# Neural-network predictions for known or invented materials (not first-principles results)

Compound & Symmetry & Case & Functional & Remark & Result \\
\hline
KBaScWO6 & #131 & vacancy-mediated potassium self-diffusion, ion charge: 2, path: the easiest & ML-r2SCAN on a learned potential's paths & - & migration energy barrier 3.5 eV \\
C9H12N2O & #4 & - & ML-r2SCAN+rVV10 & - & E_f -0.1 eV per atom \\
Mg3B2N4 & P42/nnm & - & ML-DD-r2SCANH & - & estimated band gap 4.1 eV \\
Pm-3m TmMg(110) on Pm-3m Ca3PN(100), fit 4 & - & - & ML-r2SCAN+rVV10 with HSE06 band edges & this method failed a lab check; 4f levels left out & electron Schottky barrier 0.7 eV \\
K2SnO3 & #193 & - & ML-DFT-r2SCAN & - & high-frequency dielectric constant ε_∞ 3.2 \\
Co3Cu & #221 & (111)-oriented surface & ML-DFT-r2SCAN & - & work function Φ 5.0 eV \\
NaGaGeS4 & #82 & sodium antisite on the gallium site (NaGa) & ML-DFT-HSE06 & further charges may be stable & trap level E_t − E_v (+/0) 0.7 eV \\
InAs/In0.9375Al0.0625As0.8125Sb0.1875 on InAs(001) & - & - & ML-HSE06 with spin–orbit coupling & this method failed a lab check & VBO (first layer − the second layer) -0.2 eV \\